Neural-network predictions for possibly hypothetical materials

With ML-r2SCAN with HSE06 band edges, we obtain for H_i in BiLuO3 (Pnma) (growth conditions most conducive to defect formation) (remark: further charges may be stable) a formation energy with the Fermi level at midgap of 1.11 eV.
Calculations on Pt_i in In2As4O13 (C2/c) (growth conditions most conducive to defect formation) with ML-r2SCAN with HSE06 band edges (remark: further charges may be stable) yield a formation energy with the Fermi level at midgap of 1.85 eV.
With ML-r2SCAN with HSE06 band edges, we obtain for H_i in NaW2O9Sb (P212121) (growth conditions most conducive to defect formation) (remark: further charges may be stable) a formation energy with the Fermi level at midgap of -0.78 eV.
Calculations on P on Si's site in Na5Nd4Si4O16F (I-4) (in the growth that favours it most) with ML-r2SCAN with HSE06 band edges (remark: further charges may be stable) yield a formation energy with the Fermi level at midgap of -0.58 eV.
With an ML model of the study of a defect (r2SCAN, against HSE06's band edges), we obtain for Li_Cd in BeCd2S3 (Imm2) (remark: further charges may be stable) a mid-gap defect formation energy in the most favourable chemical-potential limit of -0.05 eV.
Calculations on Ho_Y in Y2SrO4 (Pnma) (growth conditions most conducive to defect formation) with ML-r2SCAN with HSE06 band edges (remark: further charges may be stable) yield a formation energy with the Fermi level at midgap of 0.05 eV.
Calculations on Li on Zn's site in Zn2TeS (Cm) (in the growth that favours it most) with ML-r2SCAN with HSE06 band edges (remark: further charges may be stable) yield a formation energy with the Fermi level at midgap of -0.21 eV.
With an ML model of the study of a defect (r2SCAN, against HSE06's band edges), we obtain for H_i in ordered Si0.5Sn0.5O2 (Cmmm) (remark: further charges may be stable) a mid-gap defect formation energy in the most favourable chemical-potential limit of 0.26 eV.
Calculations on Co_V in VYO4 (I41/a) with an ML model of the study of a defect (r2SCAN, against HSE06's band edges) (remark: further charges may be stable) yield a mid-gap defect formation energy in the most favourable chemical-potential limit of 1.64 eV.
Calculations on In on Cd's site in Cu2CdSnS4 (I-42m) (in the growth that favours it most) with ML-r2SCAN with HSE06 band edges (remark: further charges may be stable) yield a formation energy with the Fermi level at midgap of 0.19 eV.
Calculations on Se_i in ordered Hg0.25Mg0.75Te (P-4m2) (growth conditions most conducive to defect formation) with ML-r2SCAN+rVV10 with HSE06 band edges (remark: further charges may be stable) yield a formation energy with the Fermi level at midgap of 1.73 eV.
Calculations on Y_Sr in Y6Sr2BaO12 (Pnma) (growth conditions most conducive to defect formation) with ML-r2SCAN with HSE06 band edges (remark: further charges may be stable) yield a formation energy with the Fermi level at midgap of -1.09 eV.
With ML-r2SCAN with HSE06 band edges, we obtain for Y vacancy in SrY2Nb2O9 (Cmc21) (in the growth that favours it most) (remark: further charges may be stable) a formation energy with the Fermi level at midgap of 2.71 eV.
Calculations on Te_i in Y2O3 (P-3m1) (growth conditions most conducive to defect formation) with ML-r2SCAN with HSE06 band edges (remark: further charges may be stable) yield a formation energy with the Fermi level at midgap of 5.97 eV.
Calculations on V_S in InSc3S6 (C2/c) (growth conditions most conducive to defect formation) with ML-r2SCAN with HSE06 band edges (remark: further charges may be stable) yield a formation energy with the Fermi level at midgap of 1.22 eV.
With ML-r2SCAN+rVV10 with HSE06 band edges, we obtain for C_i in ScMgTmCS2 (Cm) (growth conditions most conducive to defect formation) (remark: further charges may be stable) a formation energy with the Fermi level at midgap of 2.75 eV.
Calculations on Cr on Zn's site in CuZn2InSe4 (I-42m) (in the growth that favours it most) with ML-r2SCAN with HSE06 band edges (remark: further charges may be stable) yield a formation energy with the Fermi level at midgap of 0.92 eV.
With ML-r2SCAN with HSE06 band edges, we obtain for Sb_Sn in SnMg2SiP4 (I-4) (growth conditions most conducive to defect formation) (remark: further charges may be stable) a formation energy with the Fermi level at midgap of 0.98 eV.
Calculations on V_O in Sn2MgO3 (Pnma) (growth conditions most conducive to defect formation) with ML-r2SCAN with HSE06 band edges (remark: further charges may be stable) yield a formation energy with the Fermi level at midgap of 1.74 eV.
With ML-r2SCAN+rVV10 with HSE06 band edges, we obtain for In_Sb in trigonal Mg3Sb2 (growth conditions most conducive to defect formation) (remark: further charges may be stable) a formation energy with the Fermi level at midgap of 1.31 eV.
Calculations on Cl_Se in CuKSe (Pnma) (growth conditions most conducive to defect formation) with ML-r2SCAN+rVV10 with HSE06 band edges (remark: further charges may be stable) yield a formation energy with the Fermi level at midgap of 2.36 eV.
With ML-r2SCAN with HSE06 band edges, we obtain for V_Tl in SnZnTl2Te4 (I-42m) (growth conditions most conducive to defect formation) (remark: further charges may be stable) a formation energy with the Fermi level at midgap of 0.09 eV.
With an ML model of the study of a defect (r2SCAN, against HSE06's band edges, with one trapped carrier's self-interaction removed), we obtain for Mg_Ga in GaN (P63mc) (remark: further charges may be stable) a mid-gap defect formation energy in the most favourable chemical-potential limit of 0.82 eV.